| crystal | symmetry | case | method | remark | E_CBM - E(0/1−) [eV] |
|---|---|---|---|---|---|
| rhombohedral molybdenum(IV) selenide (MoSe2) | R3m, rhombohedral | substitutional Ir on the Mo site (Ir_Mo) | ML-HSE06 | further charges may be stable | 0.8 |
| tetragonal Li2CdSnSe4 | I-42m, tetragonal | Li-site vacancy (V_Li) | ML-HSE06 | further charges may be stable | 1.7 |
| tetragonal AgAl2PSe2 | I-4m2, tetragonal | Ag-site vacancy (V_Ag) | ML-r²SCAN+rVV10 with HSE06 band edges | further charges may be stable | 1.9 |
| RaHfF6 | R-3m | interstitial F | ML-r²SCAN with HSE06 band edges | further charges may be stable | 6.6 |
| tetragonal AgIn2AsS2 | I-4m2, tetragonal | substitutional Mg on the In site (Mg_In) | ML-DD-RSH-CAM | further charges may be stable | 0.8 |
| monoclinic Li2CdSiSe2S2 | C2, monoclinic | S-site vacancy (V_S) | ML-HSE06 | further charges may be stable | 0.3 |
| AgBe2InS4 | I-42m | S vacancy | ML-HSE06 | further charges may be stable | 0.4 |
| La3SbO3 | C2/m | Te on Sb's site | ML-HSE06 | further charges may be stable | 0.4 |
| orthorhombic H12Se3S3O2 | Immm, orthorhombic | substitutional N on the O site (N_O) | ML-HSE06 | further charges may be stable | 1.6 |
| monoclinic Cu2ZnSiTeS3 | Cm, monoclinic | substitutional P on the Si site (P_Si) | ML-HSE06 | further charges may be stable | 0.7 |
| aktashite (Cu6Hg3As4S12) | - | substitutional In on the Hg site (In_Hg) | ML-r²SCAN with HSE06 band edges | further charges may be stable | 0.2 |
| monoclinic Na7Au9S8 | C2, monoclinic | S-site vacancy (V_S) | ML-HSE06 | further charges may be stable | 0.1 |
| orthorhombic BaHgTe2 | Pmc21, orthorhombic | Hg on the Ba site (Hg_Ba) | ML-r²SCAN+rVV10 with HSE06 band edges | further charges may be stable | 0.2 |
| monoclinic diphosphorus triselenide (P2Se3) | C2/m, monoclinic | substitutional N on the Se site (N_Se) | ML-HSE06 | further charges may be stable | 0.9 |
| monoclinic K3LaBi2S6 | C2/m, monoclinic | Bi-site vacancy (V_Bi) | ML-DD-RSH-CAM | further charges may be stable | 2.0 |
| tetragonal BaSm2PtO5 | P4/mbm, tetragonal | substitutional Rh on the Ba site (Rh_Ba) | ML-r²SCAN with HSE06 band edges | further charges may be stable; 4f levels left out | 2.2 |
| monoclinic Rb4HfMo4O16 | C2/c, monoclinic | Rb-site vacancy (V_Rb) | ML-r²SCAN with HSE06 band edges | further charges may be stable | 4.0 |
| lanthanum zirconium oxide pyrochlore | - | substitutional Mg on the La site (Mg_La) | ML-DD-RSH-CAM | further charges may be stable | 5.2 |
| tetragonal Zn2HfO4 | P4322, tetragonal | interstitial O (O_i) | ML-r²SCAN with HSE06 band edges | further charges may be stable | 2.1 |
| tetragonal AgIn2PSe2 | I-4m2, tetragonal | substitutional Sn on the In site (Sn_In) | ML-r²SCAN+rVV10 with HSE06 band edges | further charges may be stable | 0.0 |
| monoclinic sodium tetrafluoroaurate(III) (NaAuF4) | C2/c, monoclinic | F-site vacancy (V_F) | ML-HSE06 | further charges may be stable | 0.4 |
| triclinic P10H14Si2CdCl4N2O4 | P-1, triclinic | H-site vacancy (V_H) | ML-DD-RSH-CAM | further charges may be stable | 1.9 |
| scheelite-type lithium scandium tetrafluoride | - | substitutional S on the F site (S_F) | ML-HSE06 | further charges may be stable | 4.3 |
| monoclinic ordered AgAlTe1.5S0.5 | C2, monoclinic | Ag-site vacancy (V_Ag) | ML-r²SCAN with HSE06 band edges | further charges may be stable | 2.1 |
| hexagonal thorium ditelluride (ThTe2) | P63/mmc, hexagonal | substitutional Nb on the Th site (Nb_Th) | ML-HSE06 | further charges may be stable | 0.3 |
| orthorhombic Cu3SbSe3 | Pnma, orthorhombic | substitutional Mg on the Se site (Mg_Se) | ML-HSE06 | further charges may be stable | 0.6 |
| ZnGa2SiAs4 | I-42m | Rh on Si's site | ML-HSE06 | further charges may be stable | 0.8 |
| hexagonal Ca6GaN5 | P63/mcm, hexagonal | substitutional Li on the Ca site (Li_Ca) | ML-DD-RSH-CAM | further charges may be stable | 1.1 |
| high-barium disilicate | - | substitutional N on the O site (N_O) | ML-r²SCAN with HSE06 band edges | further charges may be stable | 3.9 |
| trigonal BaMg5Bi4 | P-3m1, trigonal | substitutional Li on the Mg site (Li_Mg) | ML-HSE06 | further charges may be stable | 0.5 |
| orthorhombic La2Ta3O8S2 | Pnnm, orthorhombic | H in an interstitial position (H_i) | ML-r²SCAN with HSE06 band edges | further charges may be stable | 0.8 |
| orthorhombic aluminum trifluoride (AlF3) | Cmcm, orthorhombic | interstitial Al (Al_i) | ML-DD-RSH-CAM | further charges may be stable | 2.2 |